glassy Si0.73Zr0.18P0.09O2.045 by ML-r2SCAN+rVV10 (remark: a learned potential made the glass) → formation energy -3.01 eV/atom
SbAs (P-3m1) by ML-r2SCAN+D4 → predicted band gap 0.00 eV
KEuP3O9 (P-6c2), F_i, under the most favorable growth conditions for the defect by ML-r2SCAN with HSE06 band edges (remark: further charges may be stable) → formation energy with Fermi level in mid gap 0.42 eV
glassy SiYAlOxNy (Si:Y:Al = 78:14:8, O:N = 95:5) by an ML model of a learned potential → density 2.68 g/cm³